These calculated values have been blurred a little, so none is exact

approximate HSE06 run on m-HfO2, La at a Hf site beside C substituting for O finished: (+2/0) level measured from the valence band maximum = 3.3 eV